Surrogate-model predictions for possibly hypothetical materials (not first-principles results):

According to ML-r²SCAN with HSE06's shift, amorphous Ta48Na46B6 oxide (remark: a learned potential made the glass; this method failed a lab check) has an estimated Tauc gap of 4.90 eV.
According to ML-r²SCAN with HSE06's shift, Ge₅₇Sb₁₃Te₃₀ glass (remark: a learned potential made the glass; this method failed a lab check) has an estimated Tauc gap of 0.31 eV.
At the ML-r²SCAN with HSE06's shift level, P₃₄Se₄₂S₂₄ glass (remark: a learned potential made the glass; this method failed a lab check) shows an estimated Tauc gap of 1.96 eV.
At the ML-r²SCAN with HSE06's shift level, amorphous Ge24Se64Te12 (remark: a learned potential made the glass; this method failed a lab check) shows an estimated Tauc gap of 1.48 eV.
At the ML-r²SCAN with HSE06's shift level, amorphous Hf59Bi19Te17Ba5 oxide (remark: a learned potential made the glass; this method failed a lab check) shows an estimated Tauc gap of 3.93 eV.
At the ML-r²SCAN with HSE06's shift level, amorphous Hf47Zr33Mo11Al9 oxide (remark: a learned potential made the glass; this method failed a lab check) shows an estimated Tauc gap of 4.10 eV.
At the ML-r²SCAN with HSE06's shift level, As₉Ge₃Se₇₃S₁₅ glass (remark: a learned potential made the glass; this method failed a lab check) shows an estimated Tauc gap of 1.59 eV.
At the ML-r²SCAN with HSE06's shift level, Al₂₉As₁₃Te₅₈ glass (remark: a learned potential made the glass; this method failed a lab check) shows an estimated Tauc gap of 1.13 eV.
According to ML-r²SCAN with HSE06's shift, 51TiO₂-36HfO₂-13SiO₂ glass (mol%) (remark: a learned potential made the glass; this method failed a lab check) has an estimated Tauc gap of 4.23 eV.
According to ML-r²SCAN with HSE06's shift, amorphous Zn58Ta24W18 oxide (remark: a learned potential made the glass; this method failed a lab check) has an estimated Tauc gap of 4.13 eV.
According to ML-r²SCAN with HSE06's shift, 65.3SiO₂-16.8ZrO₂-12.6CaO-5.3Li₂O glass (mol%) (remark: a learned potential made the glass; this method failed a lab check) has an estimated Tauc gap of 5.96 eV.
According to ML-r²SCAN with HSE06's shift, 66.7SiO₂-19P₂O₅-14.3CaO glass (mol%) (remark: a learned potential made the glass; this method failed a lab check) has an estimated Tauc gap of 7.42 eV.
At the ML-r²SCAN with HSE06's shift level, Si₅₆Te₄₄ glass (remark: a learned potential made the glass; this method failed a lab check) shows an estimated Tauc gap of 1.09 eV.
According to ML-r²SCAN with HSE06's shift, Al₀.₅₇Si₀.₄₃O₁.₅₉N₀.₀₈₄ glass (remark: a learned potential made the glass; this method failed a lab check) has an estimated Tauc gap of 5.98 eV.
At the ML-r²SCAN with HSE06's shift level, Te₄₁Y₁₉Se₄₀ glass (remark: a learned potential made the glass; this method failed a lab check) shows an estimated Tauc gap of 1.04 eV.
At the ML-r²SCAN with HSE06's shift level, B₂₅Ge₁₆Te₅₉ glass (remark: a learned potential made the glass; this method failed a lab check) shows an estimated Tauc gap of 0.84 eV.
According to ML-r²SCAN with HSE06's shift, Al₀.₆₉Ga₀.₁₉Hf₀.₁₂O₀.₆₈₅N₀.₅₈₃ glass (remark: a learned potential made the glass; this method failed a lab check) has an estimated Tauc gap of 3.96 eV.
According to ML-r²SCAN with HSE06's shift, Sb₂₀Se₈₀ glass (remark: a learned potential made the glass; this method failed a lab check) has an estimated Tauc gap of 1.23 eV.
At the ML-r²SCAN with HSE06's shift level, 72.9B₂O₃-14Al₂O₃-13.1SrO glass (mol%) (remark: a learned potential made the glass; this method failed a lab check) shows an estimated Tauc gap of 7.37 eV.
At the ML-r²SCAN with HSE06's shift level, amorphous Sb11Ge7Se82 (remark: a learned potential made the glass; this method failed a lab check) shows an estimated Tauc gap of 1.42 eV.
According to ML-r²SCAN with HSE06's shift, Sr₀.₈₇Al₀.₁₃O₀.₆₂₄N₀.₂₉₄ glass (remark: a learned potential made the glass; this method failed a lab check) has an estimated Tauc gap of 2.48 eV.
According to ML-r²SCAN with HSE06's shift, As₂₅Nb₂₉Al₄₆ glass (remark: a learned potential made the glass; this method failed a lab check) has an estimated Tauc gap of 2.42 eV.
According to ML-r²SCAN with HSE06's shift, amorphous Hf50Zr28Y13Sr9 oxynitride with 6% N (remark: a learned potential made the glass; this method failed a lab check) has an estimated Tauc gap of 4.41 eV.
At the ML-r²SCAN with HSE06's shift level, Sb₃₃Ge₁₄Se₄₉Te₄ glass (remark: a learned potential made the glass; this method failed a lab check) shows an estimated Tauc gap of 1.02 eV.
At the ML-r²SCAN with HSE06's shift level, 35.4Al₂O₃-22In₂O₃-31.5SiO₂-11HfO₂ glass (mol%) (remark: a learned potential made the glass; this method failed a lab check) shows an estimated Tauc gap of 4.11 eV.
According to ML-r²SCAN with HSE06's shift, B₀.₄₉Ti₀.₃₇Zr₀.₀₈Ca₀.₀₆O₀.₈₈₃N₀.₅₄₁ glass (remark: a learned potential made the glass; this method failed a lab check) has an estimated Tauc gap of 3.34 eV.
At the ML-r²SCAN with HSE06's shift level, Zr₀.₆₈La₀.₃₂O₁.₃₃₈N₀.₃₃₅ glass (remark: a learned potential made the glass; this method failed a lab check) shows an estimated Tauc gap of 3.61 eV.
According to ML-r²SCAN with HSE06's shift, 71CaO-22.6Ta₂O₅-6.5K₂O glass (mol%) (remark: a learned potential made the glass; this method failed a lab check) has an estimated Tauc gap of 5.21 eV.
At the ML-r²SCAN with HSE06's shift level, In₄₂S₃₇Te₁₅Se₆ glass (remark: a learned potential made the glass; this method failed a lab check) shows an estimated Tauc gap of 1.07 eV.
According to ML-r²SCAN with HSE06's shift, amorphous Ta86Al14 oxide (remark: a learned potential made the glass; this method failed a lab check) has an estimated Tauc gap of 4.72 eV.
At the ML-r²SCAN with HSE06's shift level, 33.3Al₂O₃-45.3HfO₂-21.3SiO₂ glass (mol%) (remark: a learned potential made the glass; this method failed a lab check) shows an estimated Tauc gap of 5.93 eV.
At the ML-r²SCAN with HSE06's shift level, 18.8Nb₂O₅-37.6TiO₂-15.4Bi₂O₃-28.2ZrO₂ glass (mol%) (remark: a learned potential made the glass; this method failed a lab check) shows an estimated Tauc gap of 3.91 eV.